Values estimated by a neural network for materials that may not exist (not calculations)

Q: What does ML-r2SCAN+rVV10 with HSE06 band edges give for monolayer WS2 on NiSi2(111) (remark: this method failed a lab check)?
A: The barrier height ΦBn is 0.75 eV.

Task: estimate the ML-r2SCAN+rVV10 with HSE06 band edges result for ML Sb2Te3 supported on TiN(110) (remark: this method failed a lab check).
Answer: barrier height ΦBn -0.36 eV

Task: estimate the ML-r2SCAN+rVV10 with HSE06 band edges result for ML antimonene supported on Pd(110) (remark: this method failed a lab check).
Answer: barrier height ΦBn 1.03 eV

Task: estimate the ML-r2SCAN+rVV10 with HSE06 band edges result for ML SnO supported on Cu(111) (remark: this method failed a lab check).
Answer: barrier height ΦBn 1.47 eV

Task: estimate the ML-r2SCAN+rVV10 with HSE06 band edges result for monolayer PtS2 on Pd(111) (remark: this method failed a lab check).
Answer: barrier height ΦBn 1.26 eV

Task: estimate the ML-r2SCAN+rVV10 with HSE06 band edges result for monolayer antimonene on CuZn(110) (remark: this method failed a lab check).
Answer: barrier height ΦBn 0.62 eV

Task: estimate the ML-r2SCAN+rVV10 with HSE06 band edges result for monolayer MoSSe (Se side down) on ZrSiS (remark: this method failed a lab check).
Answer: barrier height ΦBn 1.25 eV

Q: What does ML-r2SCAN+rVV10 with HSE06 band edges give for ML MoSi2N4 supported on Sb(0001) (remark: this method failed a lab check)?
A: The barrier height ΦBn is 0.59 eV.

Q: What does ML-r2SCAN+rVV10 with HSE06 band edges give for monolayer WSSe (Se side down) on IrO2(110) (remark: this method failed a lab check)?
A: The barrier height ΦBn is 1.92 eV.

Q: What does ML-r2SCAN+rVV10 with HSE06 band edges give for ML GaS supported on Ru(10-11) (remark: this method failed a lab check)?
A: The barrier height ΦBn is 0.87 eV.

Task: estimate the ML-r2SCAN+rVV10 with HSE06 band edges result for ML α-In2Se3 (octahedral In down) supported on NiSi2(110) (remark: this method failed a lab check).
Answer: barrier height ΦBn -0.37 eV

Task: estimate the ML-r2SCAN+rVV10 with HSE06 band edges result for ML PdS2 supported on HfTe2 (remark: this method failed a lab check).
Answer: barrier height ΦBn 0.87 eV

Task: estimate the ML-r2SCAN+rVV10 with HSE06 band edges result for ML α-In2Se3 (tetrahedral In down) supported on NbN(100) (remark: this method failed a lab check).
Answer: barrier height ΦBn 0.00 eV

Task: estimate the ML-r2SCAN+rVV10 with HSE06 band edges result for ML arsenene supported on Pb(100) (remark: this method failed a lab check).
Answer: barrier height ΦBn 0.62 eV

Q: What does ML-r2SCAN+rVV10 with HSE06 band edges give for ML SnO supported on CoSi2(111) (remark: this method failed a lab check)?
A: The barrier height ΦBn is 1.58 eV.

Q: What does ML-r2SCAN+rVV10 with HSE06 band edges give for ML α-In2Se3 (octahedral In down) supported on Td-WTe2 (remark: this method failed a lab check)?
A: The barrier height ΦBn is -0.20 eV.

Task: estimate the ML-r2SCAN+rVV10 with HSE06 band edges result for ML MoS2 supported on CoSi2(111) (remark: this method failed a lab check).
Answer: barrier height ΦBn 0.98 eV

Q: What does ML-r2SCAN+rVV10 with HSE06 band edges give for ML BiOBr supported on Al(110) (remark: this method failed a lab check)?
A: The barrier height ΦBn is -0.51 eV.

Task: estimate the ML-r2SCAN+rVV10 with HSE06 band edges result for ML α-In2Se3 (octahedral In down) supported on HfN(100) (remark: this method failed a lab check).
Answer: barrier height ΦBn -0.43 eV

Q: What does ML-r2SCAN+rVV10 with HSE06 band edges give for ML Bi2Se3 supported on 1T-TaS2 (remark: this method failed a lab check)?
A: The barrier height ΦBn is -0.20 eV.

Q: What does ML-r2SCAN+rVV10 with HSE06 band edges give for ML PtTe2 supported on Pt3Sn(111) (remark: this method failed a lab check)?
A: The barrier height ΦBn is 0.86 eV.

Task: estimate the ML-r2SCAN+rVV10 with HSE06 band edges result for ML h-BN supported on Pd(100) (remark: this method failed a lab check).
Answer: barrier height ΦBn 2.88 eV

Q: What does ML-r2SCAN+rVV10 with HSE06 band edges give for ML HfSe2 supported on HfSiS (remark: this method failed a lab check)?
A: The barrier height ΦBn is 0.25 eV.

Task: estimate the ML-r2SCAN+rVV10 with HSE06 band edges result for ML HfS2 supported on Ir(100) (remark: this method failed a lab check).
Answer: barrier height ΦBn 0.67 eV